Learned estimates of DFT results for known or invented materials.

## Y3In2 (space group P4/mbm)
ML-DFT-r2SCAN results
ρ_0λ along the best axis: 17.3 ×10⁻¹⁶ Ω m²

## hexagonal Y3Cu2Hf3 (space group P-62m)
ML-DFT-r2SCAN results
ρ_0λ along the best axis: 17.6 ×10⁻¹⁶ Ω m²

## Sc2GaZrSi4 (space group R-3m)
ML-DFT-r2SCAN results
ρ_0λ along the best axis: 18.3 ×10⁻¹⁶ Ω m²

## tetragonal In4Ga9Sn10Bi3 (space group P4/mmm)
ML-DFT-r2SCAN results
ρ_0λ along the best axis: 11.8 ×10⁻¹⁶ Ω m²

## monoclinic La2Sb3 (space group C2/c)
ML-DFT-r2SCAN results
ρ_0λ along the best axis: 31.0 ×10⁻¹⁶ Ω m²

## triclinic Mg16ScIrPt6 (space group P-1)
ML-DFT-r2SCAN results
ρ_0λ along the best axis: 16.9 ×10⁻¹⁶ Ω m²

## La12In9Cu3Ag2As12 (space group P1)
ML-DFT-r2SCAN results
ρ_0λ along the best axis: 35.3 ×10⁻¹⁶ Ω m²

## hexagonal TiAg2 (space group P6/mmm)
ML-DFT-r2SCAN results
ρ_0λ along the best axis: 8.7 ×10⁻¹⁶ Ω m²

## rhombohedral CoPd6Bi (space group R32)
ML-DFT-r2SCAN results
ρ_0λ along the best axis: 18.4 ×10⁻¹⁶ Ω m²

## rhombohedral Y8PTi3Se3 (space group R-3m)
ML-r2SCAN+rVV10 results
ρ_0λ along the best axis: 38.9 ×10⁻¹⁶ Ω m²

## monoclinic Mn3Ge4 (space group C2/m)
ML-DFT-r2SCAN results
ρ_0λ along the best axis: 15.5 ×10⁻¹⁶ Ω m²

## monoclinic Zr4Ga2In3Sn2 (space group P2/m)
ML-DFT-r2SCAN results
ρ_0λ along the best axis: 23.4 ×10⁻¹⁶ Ω m²

## tetragonal Sc2AgSi2 (space group P4/mbm)
ML-DFT-r2SCAN results
ρ_0λ along the best axis: 15.0 ×10⁻¹⁶ Ω m²

## rhombohedral Ba2IrCuN (space group R3m)
ML-r2SCAN+rVV10 results
ρ_0λ along the best axis: 12.7 ×10⁻¹⁶ Ω m²

## HfCoC (space group P-62m)
ML-DFT-r2SCAN results
ρ_0λ along the best axis: 26.1 ×10⁻¹⁶ Ω m²

## CaLaCo2Sn4 (space group Amm2)
ML-DFT-r2SCAN results
ρ_0λ along the best axis: 23.2 ×10⁻¹⁶ Ω m²

## tetragonal ONi2Th2 (space group I4/mmm)
ML-DFT-r2SCAN results
ρ_0λ along the best axis: 11.3 ×10⁻¹⁶ Ω m²

## tetragonal La5Ga2Bi5Au4 (space group I4/mcm)
ML-DFT-r2SCAN results
ρ_0λ along the best axis: 32.4 ×10⁻¹⁶ Ω m²

## CuZnCr4Te8 (space group P-4)
ML-r2SCAN+rVV10 results
ρ_0λ along the best axis: 45.7 ×10⁻¹⁶ Ω m²

## tetragonal Sr2CuGa3Pt4 (space group P-4m2)
ML-DFT-r2SCAN results
ρ_0λ along the best axis: 14.2 ×10⁻¹⁶ Ω m²

## tetragonal TiPd9Bi2 (space group P4/mmm)
ML-DFT-r2SCAN results
ρ_0λ along the best axis: 15.2 ×10⁻¹⁶ Ω m²

## tetragonal Mg2PdW3Si4 (space group P-4m2)
ML-DFT-r2SCAN results
ρ_0λ along the best axis: 25.1 ×10⁻¹⁶ Ω m²

## FePt5Zn6 (space group P63/mcm)
ML-DFT-r2SCAN results
ρ_0λ along the best axis: 13.5 ×10⁻¹⁶ Ω m²

## tetragonal Ba4Pd2N (space group I4/mmm)
ML-r2SCAN+rVV10 results
ρ_0λ along the best axis: 27.0 ×10⁻¹⁶ Ω m²

## monoclinic Sc3NiO (space group Cm)
ML-DFT-r2SCAN results
ρ_0λ along the best axis: 16.8 ×10⁻¹⁶ Ω m²

## orthorhombic ordered In3GeAs0.5P1.5 (space group Pbam)
ML-DFT-r2SCAN results
ρ_0λ along the best axis: 29.2 ×10⁻¹⁶ Ω m²

## monoclinic CuNiTe2 (space group P21/m)
ML-DFT-r2SCAN results
ρ_0λ along the best axis: 12.2 ×10⁻¹⁶ Ω m²

## tetragonal BaSnP (space group P4/nmm)
ML-r2SCAN+rVV10 results
ρ_0λ along the best axis: 19.7 ×10⁻¹⁶ Ω m²

## rhombohedral Ti3Mn7GeB7 (space group R-3m)
ML-DFT-r2SCAN results
ρ_0λ along the best axis: 20.3 ×10⁻¹⁶ Ω m²

## orthorhombic Mo2Ir3 (space group Fdd2)
ML-DFT-r2SCAN results
ρ_0λ along the best axis: 10.3 ×10⁻¹⁶ Ω m²

## Sr4Mg3 (space group I4/mmm)
ML-DFT-r2SCAN results
ρ_0λ along the best axis: 18.4 ×10⁻¹⁶ Ω m²

## Ca2MoNi3P4 (space group P-4m2)
ML-DFT-r2SCAN results
ρ_0λ along the best axis: 17.3 ×10⁻¹⁶ Ω m²